Estimates for ideal, clean interfaces

| formula | method | remark | ideal work of separation [J m-2] |
|---|---|---|---|
| interface between Ir(111) and orthorhombic perovskite-type NaTaO3(010) | estimated r²SCAN+rVV10 | this method failed a lab check: a work of adhesion's change between two substrates | 0.81 |
| TiGa3(101)/NbGa3(001) | estimated r²SCAN+rVV10 | - | 2.74 |